Values estimated by a neural network for known or invented materials (not simulated directly)

With an ML model of the study of a defect (r2SCAN, against HSE06's band edges), we obtain for Sc at an interstitial site in orthorhombic ordered CdSe0.25S0.75 [Pmn21] (remark: further charges may be stable) a formation energy of the defect with the Fermi level at mid-gap, under growth conditions that favour it of 1.06 eV.
With ML-r2SCAN, we obtain for monoclinic Ag3MgAlSnO6 [C2] a bulk modulus K of 140 GPa.